Estimated by a model fitted to DFT

C2/m TiO(20-1) on a Pnnm CaCl2(100) substrate
functional: estimated r2SCAN+rVV10
remark: this method failed a lab check: work of separation
work of separation (WoS): 0.78 J/m^2

P4/mbm YB4(100) on an Im-3m Mo(110) substrate
functional: estimated r2SCAN+rVV10
work of separation (WoS): 3.13 J/m^2

I4/mmm ZrH2(112) on Pm-3m VTc(110)
functional: estimated r2SCAN+rVV10
work of separation (WoS): 3.1 J/m^2

P6/mmm BaAg5(10-10) on a R3c LiTaO3(11-20) substrate
functional: estimated r2SCAN+rVV10
remark: this method failed a lab check: work of separation
work of separation (WoS): 1.13 J/m^2